Neural-network predictions (not calculations)

Al(111) on top of Ti-ended PbTiO<sub>3</sub>(100) (tetragonal perovskite structure) | ML-r²SCAN+rVV10 (remark: this method failed a lab check) | interface separation energy: 1.27 J m-2
Ag(001) on top of NbSi<sub>2</sub>(11−21) (C40 structure) | ML-r²SCAN+rVV10 (remark: this method failed a lab check) | interface separation energy: 2.14 J m-2
Ni(111) on top of Pt<sub>2</sub>Si(101) (ThH2 structure) | ML-r²SCAN+rVV10 (remark: this method failed a lab check) | interface separation energy: 3.22 J m-2
Cu(001) on Ta2Si(112) (CuAl2 structure) | ML-r²SCAN+rVV10 (remark: this method failed a lab check) | interface separation energy: 3.68 J m-2
Li(110) on top of VN(110) (rock salt structure) | ML-r²SCAN+rVV10 (remark: this method failed a lab check) | interface separation energy: 2.63 J m-2
Cr(110) on Si-ended Mo5Si3(110) (W5Si3 structure) | ML-r²SCAN+rVV10 (remark: this method failed a lab check) | interface separation energy: 3.98 J m-2
Pb(001) on top of MoB(112) (α-MoB structure) | ML-r²SCAN+rVV10 (remark: this method failed a lab check) | interface separation energy: 1.61 J m-2
CuPd(110) on top of Al<sub>2</sub>O<sub>3</sub>(11−20) (corundum structure) | ML-r²SCAN+rVV10 (remark: this method failed a lab check) | interface separation energy: 1.31 J m-2
CuZn(110) on top of Si-ended Ti<sub>3</sub>SiC<sub>2</sub>(0001) (312 MAX structure) | ML-r²SCAN+rVV10 (remark: this method failed a lab check) | interface separation energy: 2.86 J m-2
Fe(110) on top of Al-ended Ti<sub>2</sub>AlC(0001) (211 MAX structure) | ML-r²SCAN+rVV10 (remark: this method failed a lab check) | interface separation energy: 3.87 J m-2
Zr(0001) on top of Al<sub>2</sub>O<sub>3</sub>(100) (β-gallia structure) | ML-r²SCAN+rVV10 (remark: this method failed a lab check) | interface separation energy: 1.07 J m-2
Ta(110) on top of CdF<sub>2</sub>(111) (fluorite structure) | ML-r²SCAN+rVV10 (remark: this method failed a lab check) | interface separation energy: 1.83 J m-2